Surrogate-model predictions

formula & space group & system & functional & remark & result \\
\hline
Si2N2O & Cmc21 & Al on Si's site next to Sc on Si's site & surrogate HSE06 & - & binding energy (energy released on pairing) for Al$_{Si}$′ + Sc$_{Si}$′ -> (Al$_{Si}$-Sc$_{Si}$)′′ -0.82 eV \\
4H-silicon carbide & - & Fe-Ni pair (Fe$_{i}$–Ni$_{i}$) & ML-estimated HSE06 & - & binding energy (energy released on pairing) for Fe$_{i}^{•}$ + Ni$_{i}^{×}$ -> (Fe$_{i}$-Ni$_{i}$)$^{•}$ 0.55 eV \\
rhombohedral lanthanum aluminate & - & Be-vacancy pair (BeLa–VLa) & ML-HSE06 & - & binding energy (energy released on pairing) for E$_F$ = E$_v$ + E$_g$/2 -0.07 eV \\
silicon (Si) & - & Ag-N pair (Ag$_{Si}$–N$_{i}$) & surrogate HSE06 & - & binding energy (energy released on pairing) for Ag$_{Si}^{×}$ + N$_{i}^{×}$ -> (Ag$_{Si}$-N$_{i}$)$^{×}$ 1.45 eV \\
HfO2 & Pca21 & Ag on Hf's site next to Y on Hf's site & ML-predicted HSE06 & - & binding energy (energy released on pairing) for Ag$_{Hf}$′ + Y$_{Hf}$′ -> (Ag$_{Hf}$-Y$_{Hf}$)′′ 0.15 eV \\
β-Si3N4 & P63/m & Ga on Si's site next to a vacancy of Si & ML-predicted HSE06 & - & binding energy (energy released on pairing) for neutral pair from neutral constituents 0.87 eV \\
zinc-blende SiGe & No. 216 & vacancy-Fe pair (V$_{Si}$–Fe$_{i}$), an ordered alloy & ML-estimated HSE06 & - & binding energy (energy released on pairing) for V$_{Si}$′′ + Fe$_{i}^{×}$ -> (V$_{Si}$-Fe$_{i}$)′′ 1.43 eV \\
gallium nitride (GaN) & - & As-Ga pair (As$_{Ga}$–Ga$_{i}$) & surrogate HSE06 & shallow levels aren't counted & E$_{CBM}$ - E(+/0) 0.22 eV \\
AlAs & F-43m & S migration by the vacancy mechanism, zinc-blende, on As's site, paired with a vacancy of As, charge -1 & ML-r²SCAN & - & migration barrier 2.67 eV \\
rutile tin dioxide & No. 136 & Nb-N pair (Nb$_{Sn}$–N$_{i}$) & ML-estimated HSE06 & - & binding energy (energy released on pairing) for Nb$_{Sn}^{•}$ + N$_{i}^{•}$ -> (Nb$_{Sn}$-N$_{i}$)$^{••}$ 0.07 eV \\
HZO (HfZrO$_4$) & No. 7 & Cd-Fe pair (CdHf–FeHf), an ordered alloy & ML-estimated HSE06 & shallow levels aren't counted & E(2+/+) - E$_{VBM}$ 0.36 eV \\
NiSi & Pnma & H migration by the interstitial mechanism, orthorhombic & ML-estimated r²SCAN & - & migration barrier 0.45 eV \\
baddeleyite (zirconia) & - & Ga-Ga pair (GaO–GaZr) & estimated HSE06 & shallow levels aren't counted & E(2−/3−) - E$_{VBM}$ 4.46 eV \\
c-indium oxide & - & Ca-Ge pair (CaIn–GeIn) & estimated HSE06 & shallow levels aren't counted & E(+/0) - E$_{VBM}$ 0.47 eV \\
θ-alumina & - & V$_{Al}$-mediated Cd$_{Al}$ diffusion, q=-4 & surrogate r²SCAN & - & migration barrier 2.44 eV \\
c-boron nitride & - & As-S pair (AsB–SN) & surrogate HSE06 & - & binding energy (energy released on pairing) for As$_{B}^{••}$ + S$_{N}^{•}$ -> (As$_{B}$-S$_{N}$)$^{•••}$ -2.13 eV \\